* HfO2 with an Os3Al metal gate: ML-DFT-r2SCAN (remark: a learned potential made the glass) work of separation with slabs frozen at the interface geometry 2.65 J/m2
* SiO2 with a CdGa metal gate: ML-DFT-r2SCAN (remark: a learned potential made the glass) work of separation with slabs frozen at the interface geometry 0.13 J/m2
* SiO2 with a crystalline MoAlN2 metal gate: ML-DFT-r2SCAN (remark: a learned potential made the glass) work of separation with slabs frozen at the interface geometry 1.42 J/m2
* ZrO2 with a Zr3Rh metal gate: ML-DFT-r2SCAN (remark: a learned potential made the glass) work of separation with slabs frozen at the interface geometry 3.97 J/m2
* Al2O3 with a Sb3Si metal gate: ML-DFT-r2SCAN (remark: a learned potential made the glass) work of separation with slabs frozen at the interface geometry 0.33 J/m2
* ZrO2 with a largely disordered Al3Lu metal gate: ML-DFT-r2SCAN (remark: a learned potential made the glass) work of separation with slabs frozen at the interface geometry 2.86 J/m2
* HfSiO4 with a Pd3Cr metal gate: ML-DFT-r2SCAN (remark: a learned potential made the glass) work of separation with slabs frozen at the interface geometry 0.89 J/m2
* crystalline Mo3AlN4 on amorphous ZrO2: ML-DFT-r2SCAN (remark: a learned potential made the glass) work of separation with slabs frozen at the interface geometry 2.53 J/m2